Neural-network predictions for known or invented materials

A single Nd ↔ Y site swap in YNdSi [I4/mmm, no. 139] (charge: 0) was studied in ML-DFT (r2SCAN), where its formation energy of a close antisite pair equals 0.3 eV.